Estimated by a model fitted to DFT

Calculations on YMg(100) [Pm3̄m] covered by YbSi₂(101̄1) [P6/mmm] with ML-estimated r²SCAN+rVV10 yield an ideal work of separation of 2.41 J/m².

With ML-estimated r²SCAN+rVV10, we obtain for LaGaO₃(001) [Pnma] covered by ScRh₃(110) [Pm3̄m] (remark: this method failed a lab check: work of separation) an ideal work of separation of 1.92 J/m².

Calculations on P4/mmm CoPt(101) on C2/m Ga4GeO8(20-1) with ML-estimated r²SCAN+rVV10 (remark: this method failed a lab check: work of separation) yield an ideal work of separation of 0.49 J/m².

With ML-estimated r²SCAN+rVV10, we obtain for Sr(111) on PdSi(011) (MnP structure) (remark: this method has passed no lab check, and failed one on pairs that react) an ideal work of separation of 2.32 J/m².

With ML-estimated r²SCAN+rVV10, we obtain for Co₂MnAl(100) [Fm3̄m] covered by ScPd₃(100) [Pm3̄m] an ideal work of separation of 4.73 J/m².

Calculations on Y₂Si₂O₇(110) [C2/m] covered by HfTe₂(0001) [P3̄m1] with ML-estimated r²SCAN+rVV10 (remark: this method failed a lab check: work of separation) yield an ideal work of separation of 0.41 J/m².

With ML-estimated r²SCAN+rVV10, we obtain for GeTe(100) [Fm3̄m] covered by PbCl₂(100) [Pnma] an ideal work of separation of 0.27 J/m².

With ML-estimated r²SCAN+rVV10, we obtain for InGaAs₂(100) [P4̄m2] [zincblende (110)] covered by CuInSe₂(101) [I4̄2d] an ideal work of separation of 0.67 J/m².

Calculations on R-3m LiCoO2(10-14) on I4/mcm AgAuF4(100) with ML-estimated r²SCAN+rVV10 yield an ideal work of separation of 1.15 J/m².

With ML-estimated r²SCAN+rVV10, we obtain for KCl(100) [Fm3̄m] covered by BAsO₄(100) [I4̄] an ideal work of separation of 0.2 J/m².

With ML-estimated r²SCAN+rVV10, we obtain for P-6m2 InSe(0001) on Pnma BiCuS2(100) an ideal work of separation of 0.31 J/m².

With ML-estimated r²SCAN+rVV10, we obtain for P42/mnm MoO2(101) on Pnma LaGaO3(110) (remark: this method failed a lab check: work of separation) an ideal work of separation of 2.04 J/m².

With ML-estimated r²SCAN+rVV10, we obtain for I-42d ZnSnAs2(110) on Fm-3m Rb2TeCl6(110) an ideal work of separation of 0.48 J/m².

With ML-estimated r²SCAN+rVV10, we obtain for ZnGeP₂(101) [I4̄2d] covered by TlBr(110) [Pm3̄m] an ideal work of separation of 0.6 J/m².

With ML-estimated r²SCAN+rVV10, we obtain for Ni(111) [Fm3̄m] covered by Y₄C₅(100) [Pbam] an ideal work of separation of 2.31 J/m².

With ML-estimated r²SCAN+rVV10, we obtain for Mg(0001) [P6₃/mmc] covered by TaSi₂(0001) [P6₄22] an ideal work of separation of 2.15 J/m².

With ML-estimated r²SCAN+rVV10, we obtain for Pt(100) [Fm3̄m] covered by Ta₅B₆(111) [Cmmm] an ideal work of separation of 5.05 J/m².

With ML-estimated r²SCAN+rVV10, we obtain for RbErO₂(0001) [R3̄m] covered by ScNbO₄(010) [P2/c] an ideal work of separation of 0.3 J/m².

Calculations on the C(001) (diamond type)/Rh(111) interface with ML-estimated r²SCAN+rVV10 (remark: this method failed its lab check) yield an ideal work of separation of 3.93 J/m².

Calculations on MgB₉N(0001) [R3̄m] covered by LiRhO₂(0001) [R3̄m] with ML-estimated r²SCAN+rVV10 yield an ideal work of separation of 0.82 J/m².

Calculations on ZrN(100) [Fm3̄m] covered by NbRu(101) [P4/mmm] with ML-estimated r²SCAN+rVV10 yield an ideal work of separation of 2.95 J/m².

With ML-estimated r²SCAN+rVV10, we obtain for MgBe₂N₂(101̄1) [P3̄m1] covered by TaSb₂(101̄) [C2/m] (remark: this method failed a lab check: work of separation) an ideal work of separation of 0.52 J/m².

Calculations on the B-ended aluminium diboride-type AlB₂(0001)/Ru(0001) interface with ML-estimated r²SCAN+rVV10 (remark: this method has passed no lab check, and failed one on pairs that react) yield an ideal work of separation of 4.25 J/m².

With ML-estimated r²SCAN+rVV10, we obtain for Pm-3m MgPd(110) on P-6m2 NbN(10-10) an ideal work of separation of 1.93 J/m².